formula & symmetry & case & theory & γ_surf [J m⁻²] \\
\hline
(111)-oriented Ca3O8Pd surface & No. 3 & - & ML-r2SCAN & 0.81 \\
Ga4V2O11 & R32 & (0001) surface & ML-r2SCAN+U+rVV10 & 0.87 \\